Output of a DFT surrogate for known or invented materials (not first-principles results).

With ML-r2SCAN meta-GGA, we obtain for one bismuth and one copper atom with their lattice sites swapped in BiCu₄O₄ (P2₁/m) (charge: 0) an energy to exchange two nearby atoms of 1.61 eV. Calculations on C₃H₁₀BaNO₉P₃ (P-1) with ML-HSE06 hybrid DFT yield an estimated band gap of 7.25 eV.